Predictions of a model fitted to DFT for possibly hypothetical materials (not first-principles results).

formula & method & remark & result \\
\hline
K₀.₅Na₀.₅NbO₃/PbTiO₃ on a (001) SrTiO₃ substrate & an ML model of a dielectric-dependent hybrid with spin–orbit coupling & this method failed a lab check & conduction band discontinuity ΔEc (positive if higher in PbTiO₃) 0.44 eV \\
NaNbO₃/KNb₀.₇₅Sb₀.₂₅O₃ on a (001) SrTiO₃ substrate & an ML model of a dielectric-dependent hybrid with spin–orbit coupling & this method failed a lab check & conduction band discontinuity ΔEc (positive if higher in KNb₀.₇₅Sb₀.₂₅O₃) -0.28 eV \\